According to ML-r²SCAN, a Pd2B contact to InGaAs2(110) has an interface energy of 0.5 J/m².
According to ML-r²SCAN, a RhGa contact to 6H-SiC(000-1) has an interface energy of 1.5 J/m².
At the ML-r²SCAN level, a PdSb2 contact to Ge(110) shows an interface energy of 0.7 J/m².
According to ML-r²SCAN, an ErH2 contact to SiGe(110) has an interface energy of 0.6 J/m².
At the ML-r²SCAN level, ZrB2 on GaSb(001) shows an interface energy of 2.0 J/m².
At the ML-r²SCAN level, Sc5Pb3 on Si(001), with segregated Mg shows an interface energy of 0.2 J/m².
According to ML-r²SCAN, a Ta2AlC contact to c-BN(001) has an interface energy of 3.1 J/m².
At the ML-r²SCAN level, a CaGe contact to AlGaSb2(001) shows an interface energy of -0.2 J/m².
At the ML-r²SCAN level, Bi on BAs(001) shows an interface energy of 0.6 J/m².
According to ML-r²SCAN, a NiAl contact to CdZnTe2(001) has an interface energy of 1.3 J/m².
According to ML-r²SCAN, a PtTe2 contact to c-BN(001) has an interface energy of 4.4 J/m².
According to ML-r²SCAN, a CaSi contact to ZnS(001) has an interface energy of -1.4 J/m².
According to ML-r²SCAN, YZn on InGaP2(001) has an interface energy of -1.6 J/m².
At the ML-r²SCAN level, a CuAl2 contact to InAs(100) shows an interface energy of 0.8 J/m².
At the ML-r²SCAN level, a PdGa contact to 4H-SiC(000-1) shows an interface energy of 1.8 J/m².
At the ML-r²SCAN level, a Ni5Ga3 contact to ZnS(001) shows an interface energy of 1.2 J/m².